Surrogate-model predictions

* ferroelectric orthorhombic HfO2, F_i defect adjacent to substitutional Sc on the Hf site: ML-predicted HSE06 (remark: shallow levels aren't counted) 0/-1 ionization level above the VBM 1.45 eV
* α-Al2O3, C_Al substitution next to interstitial copper: estimated HSE06 (remark: shallow levels aren't counted) transition level above valence band (-3/-4) 7.27 eV